Rough figures, taken from calculations and perturbed at random.

What does approximate DFT (r2SCAN) give for the minimum energy found with respect to the nearest pair for charge +1 and defect–defect distance 2.52 Å of P on C's site next to Si on C's site in C (Fd-3m)? -2.0 eV.
Here the minimum energy found with respect to the nearest pair for charge +2 and defect–defect distance 3.61 Å for the O<sub>C</sub>-C<sub>Si</sub> complex in 4H-SiC is given by approximate DFT (r2SCAN) as about 1.16 eV.
Method: approximate DFT (r2SCAN); property: minimum energy found with respect to the nearest pair for charge -2 and defect–defect distance 4.94 Å; structure: the Na<sub>Sn</sub>-Na<sub>Sn</sub> complex in α-SnO; value: about -0.1 eV.
The short answer is that the approximate DFT (r2SCAN) minimum energy found with respect to the nearest pair for charge +1 and defect–defect distance 3.23 Å for the V<sub>O</sub>-Na<sub>Zn</sub> complex in B4 ZnO is 0.41 eV.
Our approximate DFT (r2SCAN) estimate of the minimum energy found with respect to the nearest pair for charge +2 and defect–defect distance 5.08 Å for the Zn<sub>In</sub>-Mo<sub>In</sub> complex in c-In<sub>2</sub>O<sub>3</sub> is about 0.57 eV.
